MnNb3P4 (Amm2) / ML-r2SCAN+rVV10 / absorption cross section per unit volume of a small sphere in water from 700 to 1350 nm 4.56 μm²/μm³
Au3Sn3Ag2Nb6Sr3 (P-3m1) / ML-DFT-r2SCAN / absorption cross section per unit volume of a small sphere in water from 700 to 1350 nm 4.97 μm²/μm³
Ga2PtBa (R-3m) / ML-DFT-r2SCAN / absorption cross section per unit volume of a small sphere in water from 700 to 1350 nm 6.26 μm²/μm³
GaZnCu2Sc4 (R-3m) / ML-DFT-r2SCAN / absorption cross section per unit volume of a small sphere in water from 700 to 1350 nm 10.0 μm²/μm³
SrPtAuAl2 (P4/nmm) / ML-DFT-r2SCAN / absorption cross section per unit volume of a small sphere in water from 700 to 1350 nm 4.10 μm²/μm³
Ga2Ce (Fd-3m) / ML-DFT-r2SCAN / absorption cross section per unit volume of a small sphere in water from 700 to 1350 nm 4.28 μm²/μm³
Ga2In3Y3 (Cmcm) / ML-DFT-r2SCAN / absorption cross section per unit volume of a small sphere in water from 700 to 1350 nm 5.57 μm²/μm³
HfMgSc14 (P4/mmm) / ML-DFT-r2SCAN / absorption cross section per unit volume of a small sphere in water from 700 to 1350 nm 5.94 μm²/μm³
ZnPtGaSi2 (Cmmm) / ML-DFT-r2SCAN / absorption cross section per unit volume of a small sphere in water from 700 to 1350 nm 5.30 μm²/μm³
Ag2CrPt3 (P2/m) / ML-DFT-r2SCAN / absorption cross section per unit volume of a small sphere in water from 700 to 1350 nm 3.49 μm²/μm³
Zn2Sc3Y (Pmc21) / ML-DFT-r2SCAN / absorption cross section per unit volume of a small sphere in water from 700 to 1350 nm 5.02 μm²/μm³
Mg10Zn3Sn3 (P-62m) / ML-DFT-r2SCAN / absorption cross section per unit volume of a small sphere in water from 700 to 1350 nm 2.89 μm²/μm³
Zn2Au4Mn (I4/mmm) / ML-DFT-r2SCAN / absorption cross section per unit volume of a small sphere in water from 700 to 1350 nm 3.24 μm²/μm³
Nb2Ni3Ir3 (Pmmm) / ML-DFT-r2SCAN / absorption cross section per unit volume of a small sphere in water from 700 to 1350 nm 2.28 μm²/μm³
Au4AgAl2Ba (R-3m) / ML-DFT-r2SCAN / absorption cross section per unit volume of a small sphere in water from 700 to 1350 nm 3.52 μm²/μm³
Au3LaSi2 (C2/m) / ML-DFT-r2SCAN / absorption cross section per unit volume of a small sphere in water from 700 to 1350 nm 5.56 μm²/μm³
YNi2B2 (C2/c) / ML-DFT-r2SCAN / absorption cross section per unit volume of a small sphere in water from 700 to 1350 nm 6.37 μm²/μm³
PtRh2Zn2 (I4/mmm) / ML-DFT-r2SCAN / absorption cross section per unit volume of a small sphere in water from 700 to 1350 nm 3.76 μm²/μm³
Sn3AuPd4Ba2 (P-4m2) / ML-DFT-r2SCAN / absorption cross section per unit volume of a small sphere in water from 700 to 1350 nm 6.38 μm²/μm³
Sr2RhPt3Sn4 (P4/m) / ML-DFT-r2SCAN / absorption cross section per unit volume of a small sphere in water from 700 to 1350 nm 5.22 μm²/μm³
NbZnRh2 (P4/mmm) / ML-DFT-r2SCAN / absorption cross section per unit volume of a small sphere in water from 700 to 1350 nm 4.41 μm²/μm³
YAu2SrGe (P4/nmm) / ML-DFT-r2SCAN / absorption cross section per unit volume of a small sphere in water from 700 to 1350 nm 7.41 μm²/μm³
CrNi6Ga (P4/mmm) / ML-DFT-r2SCAN / absorption cross section per unit volume of a small sphere in water from 700 to 1350 nm 2.64 μm²/μm³
Gd4C4Br5 (C2/m) / ML-r2SCAN+rVV10 / absorption cross section per unit volume of a small sphere in water from 700 to 1350 nm 10.5 μm²/μm³